## KBa3VH6N6 (space group P21/c)
ML-r2SCAN meta-GGA results
mean electron effective mass: 2.8 electron masses

## Bi6 In4 Te15 (space group #44)
ML-r2SCAN+rVV10 results
mean electron effective mass: 0.29 electron masses

## Ga10 Na3 P13 Si1 Sn3 (space group #2)
ML-r2SCAN+rVV10 results
mean electron effective mass: 0.42 electron masses

## Cu1 Ir1 O6 Zn2 (space group #14)
ML-r2SCAN meta-GGA results
mean electron effective mass: 2.15 electron masses

## Cs2GaSiAuCl7 (space group P21/m)
ML-r2SCAN+rVV10 results
mean electron effective mass: 2.47 electron masses

## Co1 Rh1 Sb2 Ti2 (space group #5)
ML-r2SCAN meta-GGA results
mean electron effective mass: 2.02 electron masses

## Ag2 Ca1 Si1 Te4 (space group #2)
ML-r2SCAN meta-GGA results
mean electron effective mass: 0.54 electron masses

## P14 Sr1 Zn1 (space group #62)
ML-r2SCAN meta-GGA results
mean electron effective mass: 1.04 electron masses